A fitted model's guesses for materials that may not exist (not first-principles results)

According to ML-HSE06 hybrid DFT, non-crystalline Se-Sb-Si (15 at.% Sb and 5 at.% Si, balance Se) (remark: a learned potential made the glass) has a predicted gap without tail states of 1.77 eV.
According to ML-HSE06 hybrid DFT, non-crystalline Te-As-Al-S (28 at.% As, 8 at.% Al and 8 at.% S, balance Te) (remark: a learned potential made the glass) has a predicted gap without tail states of 1.44 eV.
According to ML-HSE06 hybrid DFT, non-crystalline Te-Ge-Se-Sb (13 at.% Ge, 9 at.% Se and 7 at.% Sb, balance Te) (remark: a learned potential made the glass) has a predicted gap without tail states of 1.28 eV.
At the ML-HSE06 hybrid DFT level, amorphous Ti59Sb34La7 oxide (remark: a learned potential made the glass) shows a predicted gap with tail states of 3.96 eV.
At the ML-r²SCAN+D3 level, amorphous Sb15Ge10Se75 (remark: a learned potential made the glass) shows a predicted gap without tail states of 1.39 eV.
According to ML-r2SCAN meta-GGA, non-crystalline Mg-Si-O (cation ratio Mg:Si = 55:45) (remark: a learned potential made the glass) has a predicted gap with tail states of 4.22 eV.
According to ML-HSE06 hybrid DFT, amorphous Ta54Se46 oxide (remark: a learned potential made the glass) has a predicted gap with tail states of 4.32 eV.
According to ML-r²SCAN+D3, non-crystalline Te-As-Se (28 at.% As and 6 at.% Se, balance Te) (remark: a learned potential made the glass) has a predicted gap without tail states of 0.97 eV.
According to ML-r²SCAN+D3, non-crystalline Se-Ge (41 at.% Ge, balance Se) (remark: a learned potential made the glass) has a predicted gap without tail states of 1.62 eV.
According to ML-HSE06 hybrid DFT, non-crystalline Se-Ge-Al-Sb (26 at.% Ge, 22 at.% Al and 15 at.% Sb, balance Se) (remark: a learned potential made the glass) has a predicted gap without tail states of 1.93 eV.
At the ML-r2SCAN meta-GGA level, glassy magnesium tantalum oxynitride (Ta/(Mg+Ta) = 0.09, N/(N+O) = 0.07) (remark: a learned potential made the glass) shows a predicted gap with tail states of 3.12 eV.
According to ML-r2SCAN meta-GGA, non-crystalline Al-Sr-Si-O (cation ratio Al:Sr:Si = 52:26:22) (remark: a learned potential made the glass) has a predicted gap with tail states of 4.16 eV.
According to ML-r²SCAN+D3, non-crystalline Te-S-Ga-Ge (28 at.% S, 11 at.% Ga and 10 at.% Ge, balance Te) (remark: a learned potential made the glass) has a predicted gap without tail states of 1.09 eV.
At the ML-HSE06 hybrid DFT level, amorphous Si58Mg23Al10La9 oxide (remark: a learned potential made the glass) shows a predicted gap with tail states of 5.60 eV.
At the ML-HSE06 hybrid DFT level, non-crystalline La21.1Si16.8Y1.2O48.7N12.2 (remark: a learned potential made the glass) shows a predicted gap with tail states of 4.37 eV.
According to ML-r2SCAN meta-GGA, non-crystalline Te-Sc-Al-O (cation ratio Te:Sc:Al = 77:15:8) (remark: a learned potential made the glass) has a predicted gap with tail states of 2.49 eV.
According to ML-HSE06 hybrid DFT, non-crystalline Mg20.4Si18.6Y5.3O35.6N20 (remark: a learned potential made the glass) has a predicted gap with tail states of 4.06 eV.
According to ML-r2SCAN meta-GGA, non-crystalline Si16.6Al12.5Ta8.7O39.2N23 (remark: a learned potential made the glass) has a predicted gap with tail states of 2.64 eV.
At the ML-r2SCAN meta-GGA level, amorphous As46Sc35Y19 oxide (remark: a learned potential made the glass) shows a predicted gap with tail states of 3.81 eV.
At the ML-HSE06 hybrid DFT level, non-crystalline S-Ge-Se-Ga (27 at.% Ge, 17 at.% Se and 9 at.% Ga, balance S) (remark: a learned potential made the glass) shows a predicted gap without tail states of 2.60 eV.
According to ML-r2SCAN meta-GGA, amorphous S72Ti28 oxide (remark: a learned potential made the glass) has a predicted gap with tail states of 2.63 eV.
At the ML-r2SCAN meta-GGA level, non-crystalline Al-Ta-Si-O (cation ratio Al:Ta:Si = 56:31:13) (remark: a learned potential made the glass) shows a predicted gap with tail states of 3.85 eV.
At the ML-r²SCAN+D3 level, non-crystalline Sb-Te-Ge-As-Se (35 at.% Te, 11 at.% Ge, 8 at.% As and 8 at.% Se, balance Sb) (remark: a learned potential made the glass) shows a predicted gap without tail states of 1.00 eV.
At the ML-r²SCAN+D3 level, non-crystalline Te-Sb-Si (18 at.% Sb and 18 at.% Si, balance Te) (remark: a learned potential made the glass) shows a predicted gap without tail states of 1.20 eV.